According to ML-r²SCAN+U, WFe2O4Cl4 (I4_1/amd) has a predicted band gap of 2.17 eV.

At the ML-r²SCAN with HSE06 band edges level, the Pr_Cd defect in CdMgO2 (Cm) (growth conditions giving the lowest defect formation energy) (remark: further charges may be stable) shows a formation energy with Fermi level in mid gap of -0.54 eV.

At the ML-r²SCAN+rVV10 level, ZnMg5Sb4 (I2_12_12_1) (temperature: 300) shows a mean lattice thermal conductivity with one isotope of each element at 300 K by the Boltzmann equation in r2SCAN of 1.68 W/(m K).

According to ML-r²SCAN, Ti2Sc (Cmcm) has a shear modulus of 43.8 GPa.

At the ML-r²SCAN level, AgNa6F12 (R-3) shows a formation energy of -2.22 eV/atom.

According to ML-r²SCAN+U and HSE06, Ti2Mn3P4O14 (Pbam) has a static dielectric constant of 8.4.

According to ML-r²SCAN, NaBaCdInS4 (Pc) has an electronic permittivity by r2SCAN of 4.64.

According to ML-r²SCAN, Cs2MgGe4 (Imm2) (remark: without LO-TO splitting) has a highest zone-center phonon of 321 cm-1.